Estimates from a network trained on simulations for possibly hypothetical materials.

Compound  Space group  Case  Theory  Ionization energy [eV]
(010) MgTa2O6 surface  P2_1/c, monoclinic  from the bulk band edges  ML-HSE06  8.5